Surrogate-model predictions

We ran ML-predicted r2SCAN+rVV10 on the Ru (10$\bar{1}$0) [P6$_3$/mmc]/IrO$_2$ (101) [P4$_2$/mnm] interface and found that its work of separation (WoS) is 4.2 J/m^2.